{"compound": "Ca₂MgIn₈Co₂", "space_group": "P6/mmm", "method": "ML-r²SCAN", "highest phonon frequency [cm-1]": 242}
{"compound": "ClGaTeS", "space_group": "Immm", "method": "ML-r²SCAN", "highest phonon frequency [cm-1]": 398}
{"compound": "In5CuF8", "space_group": "I-4", "method": "ML-r²SCAN", "highest phonon frequency [cm-1]": 420}
{"compound": "Na11V2RuF22", "space_group": "I-4m2", "method": "ML-r²SCAN", "highest phonon frequency [cm-1]": 609}
{"compound": "LaCo₃B", "space_group": "Pm-3m", "method": "ML-r²SCAN", "highest phonon frequency [cm-1]": 623}
{"compound": "LuCuSeF", "space_group": "P4/nmm", "method": "ML-r²SCAN", "highest phonon frequency [cm-1]": 426}
{"compound": "Ba₆RaHf(BO₃)₆", "space_group": "R-3", "method": "ML-r²SCAN", "highest phonon frequency [cm-1]": 1339}
{"compound": "NaMg₂F₅", "space_group": "Imma", "method": "ML-r²SCAN", "highest phonon frequency [cm-1]": 651}
{"compound": "PMgSi", "space_group": "P6₃/mmc", "method": "ML-r²SCAN", "highest phonon frequency [cm-1]": 479}
{"compound": "Ag₂SiF₈", "space_group": "C2/m", "method": "ML-r²SCAN", "highest phonon frequency [cm-1]": 815}
{"compound": "Sc₅Y₃O₁₂", "space_group": "I2₁2₁2₁", "method": "ML-r²SCAN", "highest phonon frequency [cm-1]": 694}
{"compound": "HfFeSb₇O₇", "space_group": "C2/m", "method": "ML-r²SCAN", "highest phonon frequency [cm-1]": 687}
{"compound": "Be₂ZnTe₂Se", "space_group": "Cmc2₁", "method": "ML-r2SCAN+rVV10", "highest phonon frequency [cm-1]": 529}
{"compound": "KFeSe2", "space_group": "C2/c", "method": "ML-r2SCAN+rVV10", "highest phonon frequency [cm-1]": 302}
{"compound": "Rh4Si2O", "space_group": "I4/mmm", "method": "ML-r²SCAN", "highest phonon frequency [cm-1]": 559}
{"compound": "MgAl₂Cl₈", "space_group": "C2/c", "method": "ML-r2SCAN+U+rVV10", "highest phonon frequency [cm-1]": 581}
{"compound": "Nb3ScN4", "space_group": "R-3m", "method": "ML-r²SCAN", "highest phonon frequency [cm-1]": 624}
{"compound": "SmYAg₂S₂O₂", "space_group": "C2/c", "method": "ML-r²SCAN", "highest phonon frequency [cm-1]": 591}
{"compound": "AlGa₃P₄", "space_group": "P2₁/m", "method": "ML-r2SCAN+rVV10", "highest phonon frequency [cm-1]": 462}
{"compound": "Tl₆Zn₃Cu₃Te₂I₁₁", "space_group": "C2/c", "method": "ML-r2SCAN+rVV10", "highest phonon frequency [cm-1]": 213}
{"compound": "Ca₃Nb₂O₈", "space_group": "Cmce", "method": "ML-r²SCAN", "highest phonon frequency [cm-1]": 887}
{"compound": "Sc₃O₃S", "space_group": "R-3", "method": "ML-r²SCAN", "highest phonon frequency [cm-1]": 616}
{"compound": "ZnPtTeO6", "space_group": "P-31c", "method": "ML-r2SCAN+U", "highest phonon frequency [cm-1]": 718}
{"compound": "Ca3CuO4", "space_group": "P63mc", "method": "ML-r2SCAN+U", "highest phonon frequency [cm-1]": 605}
{"compound": "LaPt₂Se₂C", "space_group": "I4/mmm", "method": "ML-r²SCAN", "highest phonon frequency [cm-1]": 1058}
{"compound": "Sr2MnO4", "space_group": "P21/c", "method": "ML-r2SCAN+U", "highest phonon frequency [cm-1]": 797}
{"compound": "Rb2Te3", "space_group": "Cmc21", "method": "ML-r2SCAN+rVV10", "highest phonon frequency [cm-1]": 173}
{"compound": "Si2ON2", "space_group": "C2", "method": "ML-r²SCAN", "highest phonon frequency [cm-1]": 1249}
{"compound": "BiSbTeSe₂", "space_group": "Amm2", "method": "ML-r2SCAN+rVV10", "highest phonon frequency [cm-1]": 190}
{"compound": "BaLa₂ZnO₅", "space_group": "I4/mcm", "method": "ML-r²SCAN", "highest phonon frequency [cm-1]": 645}
{"compound": "NdOsGe3", "space_group": "I4mm", "method": "ML-r²SCAN", "highest phonon frequency [cm-1]": 274}
{"compound": "CsF", "space_group": "Fm-3m", "method": "ML-r²SCAN", "highest phonon frequency [cm-1]": 243}